Machine-learning estimates, not calculations

compound; space group; system; theory; remark; result
Hf0.5Zr0.5O2 in hafnia's polar orthorhombic form, with Hf and Zr in alternate (001) planes; -; B_Hf substitution next to Ge at a Zr site; estimated HSE06; -; stabilization energy of the pair in B_Hf(+1) + Ge_Zr(+1) → B_Hf–Ge_Zr(+2) 0.73 eV
hexagonal GaN; -; interstitial chlorine beside an antimony atom occupying a gallium site; ML-HSE06; shallow levels aren't counted; (+3/+2) level measured from the valence band maximum 1.36 eV
low quartz (SiO2); -; single Si vacancy and Be on the Si sublattice side by side; ML-HSE06; -; neutral complex dissociation energy 2.36 eV
TiO2; I41/amd; +4 state of Pt in interstitial configuration, anatase; estimated HSE06; -; activation energy for migration 1.9 eV
polar orthorhombic HfO2; -; Ru atom at an interstitial site [+3]; ML-predicted r2SCAN; -; long-range migration barrier 3.04 eV
wurtzite ZnO; P63mc; Ge on Zn's site next to Re on Zn's site; surrogate HSE06; -; binding energy of the pair in charge state +3 -0.86 eV
monoclinic ZrO2; -; As substituting for Zr in the first coordination shell of the Be_i defect; ML-HSE06; shallow levels aren't counted; transition level above valence band (+1/-1) 3.97 eV
zinc-blende GaAs; -; substitutional Ca on the Ga sublattice next to Y replacing a Ga atom; ML-predicted HSE06; -; equilibrium binding energy at the conduction band's bottom -0.07 eV